Surrogate-model predictions (not calculations)

With ML-r2SCAN with HSE06 band edges, we obtain for Rh_Mo in Rh₂MoO₆ (P4₂/mnm) (in the growth that favours it most) (remark: further charges may be stable) a defect formation energy at the valence band maximum (q = +1) of 2.02 eV. Calculations on F_S in HfS₃ (P2₁/m) (in the growth that favours it most) with ML-r2SCAN+rVV10 with HSE06 band edges (remark: further charges may be stable) yield a defect formation energy at the valence band maximum (q = +1) of 0.25 eV. Calculations on F_O in KPO₃ (P2₁/c) (in the growth that favours it most) with ML-r2SCAN with HSE06 band edges (remark: further charges may be stable) yield a defect formation energy at the valence band maximum (q = +1) of -2.65 eV. With ML-r2SCAN with HSE06 band edges, we obtain for Ga_Bi in BiGa₃O₆ (C2/m) (in the growth that favours it most) (remark: further charges may be stable) a defect formation energy at the valence band maximum (q = +1) of 1.05 eV. Calculations on Li_Ca in CaCd₄Te₅ (I-4m2) (in the growth that favours it most) with ML-r2SCAN+rVV10 with HSE06 band edges (remark: further charges may be stable) yield a defect formation energy at the valence band maximum (q = +1) of 0.85 eV. With ML-r2SCAN with HSE06 band edges, we obtain for Sb_Ge in KGe₃TaO₉ (P-6c2) (in the growth that favours it most) (remark: further charges may be stable) a defect formation energy at the valence band maximum (q = +1) of -2.13 eV. Calculations on Hᵢ in Li₂CN₂ (I4/mmm) (in the growth that favours it most) with ML-r2SCAN with HSE06 band edges (remark: further charges may be stable) yield a defect formation energy at the valence band maximum (q = +1) of -0.09 eV. Calculations on Sr_Cs in CsTbZnSe₃ (Cmcm) (in the growth that favours it most) with ML-r2SCAN+rVV10 with HSE06 band edges (remark: further charges may be stable) yield a defect formation energy at the valence band maximum (q = +1) of -0.69 eV. Calculations on Se_As in GaAsPSe₄ (P-1) (in the growth that favours it most) with ML-r2SCAN+rVV10 with HSE06 band edges (remark: further charges may be stable) yield a defect formation energy at the valence band maximum (q = +1) of 0.37 eV. With ML-r2SCAN+rVV10 with HSE06 band edges, we obtain for V_O in Ra₅P₂O₂ (Ima2) (in the growth that favours it most) (remark: further charges may be stable) a defect formation energy at the valence band maximum (q = +1) of -0.39 eV. With ML-r2SCAN with HSE06 band edges, we obtain for La_Mo in LaMoN₃ (C2/c) (in the growth that favours it most) (remark: further charges may be stable) a defect formation energy at the valence band maximum (q = +1) of 3.30 eV. Calculations on Hᵢ in Sr₄O(SeO₃)Se₂ (Pm) (in the growth that favours it most) with ML-r2SCAN with HSE06 band edges (remark: further charges may be stable) yield a defect formation energy at the valence band maximum (q = +1) of -1.10 eV. Calculations on Hᵢ in RbInS₂ (R-3m) (in the growth that favours it most) with ML-r2SCAN+rVV10 with HSE06 band edges (remark: further charges may be stable) yield a defect formation energy at the valence band maximum (q = +1) of -0.18 eV. Calculations on C_Sb in CdGa₄Sb₄Se (R3m) (in the growth that favours it most) with ML-r2SCAN+rVV10 with HSE06 band edges (remark: further charges may be stable) yield a defect formation energy at the valence band maximum (q = +1) of 3.30 eV. With ML-r2SCAN with HSE06 band edges, we obtain for V_Ti in TiPtO₄ (I4₁md) (in the growth that favours it most) (remark: further charges may be stable) a defect formation energy at the valence band maximum (q = +1) of 5.86 eV. Calculations on V on Al's site in Ag2GaAlSe4 (I-4) (in the growth that favours it most) with ML-r2SCAN+rVV10 with HSE06 band edges (remark: further charges may be stable) yield a defect formation energy at the valence band maximum (q = +1) of 0.20 eV. Calculations on Ge_P in ZnP₂ (P4₃2₁2) (in the growth that favours it most) with ML-r2SCAN with HSE06 band edges (remark: further charges may be stable) yield a defect formation energy at the valence band maximum (q = +1) of 0.91 eV. With ML-r2SCAN+rVV10 with HSE06 band edges, we obtain for Tm_Ba in Ba₂MgSb₂ (Ibam) (in the growth that favours it most) (remark: further charges may be stable) a defect formation energy at the valence band maximum (q = +1) of 0.31 eV. With ML-r2SCAN with HSE06 band edges, we obtain for Mg vacancy in Mg2Ti3O8 (P63mc) (in the growth that favours it most) (remark: further charges may be stable) a defect formation energy at the valence band maximum (q = +1) of 2.27 eV. Calculations on C_N in Li₄Ca₂MgSi₂N₆ (C2/m) (in the growth that favours it most) with ML-r2SCAN with HSE06 band edges (remark: further charges may be stable) yield a defect formation energy at the valence band maximum (q = +1) of 1.07 eV. Calculations on Hᵢ in Cu₂ZnSiS₄ (I-42m) (in the growth that favours it most) with ML-r2SCAN with HSE06 band edges (remark: further charges may be stable) yield a defect formation energy at the valence band maximum (q = +1) of 0.97 eV. With ML-r2SCAN with HSE06 band edges, we obtain for V_Si in SiBP₄S₆O₆ (P-31m) (in the growth that favours it most) (remark: further charges may be stable) a defect formation energy at the valence band maximum (q = +1) of 3.92 eV. With ML-r2SCAN+rVV10 with HSE06 band edges, we obtain for F_Se in CuAlP₂Se₆ (R3) (in the growth that favours it most) (remark: further charges may be stable) a defect formation energy at the valence band maximum (q = +1) of 0.75 eV. With ML-r2SCAN with HSE06 band edges, we obtain for S_O in hexagonal SrAl₂O₄ (P6₃) (in the growth that favours it most) (remark: further charges may be stable) a defect formation energy at the valence band maximum (q = +1) of 0.07 eV.